{"compound": "Ca2Cu3P2O10", "space_group": "Pccm, no. 49", "method": "ML-r2SCAN+U", "electron mass (along c) [m_e]": 8.0}
{"compound": "Mg2CdZn2Te5", "space_group": "I-4m2, no. 119", "method": "ML-DFT-r2SCAN", "largest shear d [pC/N]": 3.36}
{"compound": "SrPbF6", "space_group": "R-3, no. 148", "method": "ML-DFT-r2SCAN", "hole mass (along c) [m_e]": 9.6}
{"compound": "Pd2Ag3Zn", "space_group": "P42/mmc, no. 131", "method": "ML-DFT-r2SCAN", "lowest plasma frequency [eV]": 6.00}
{"compound": "K2TeO4", "space_group": "Pnma, no. 62", "method": "ML-DFT-r2SCAN", "volume [Å³ per atom]": 19.1}
{"compound": "Sr3RhGa3", "space_group": "C2/m", "method": "ML-DFT-r2SCAN", "cohesive energy [eV/atom]": 3.27}
{"compound": "InV3O9", "space_group": "C2/c, no. 15", "method": "ML-DFT-r2SCAN", "estimated gap slope with log volume [eV]": -0.31}
{"compound": "NdRe4Si2", "space_group": "R-3, no. 148", "method": "ML-DFT-r2SCAN", "density [g/cm³]": 13.1}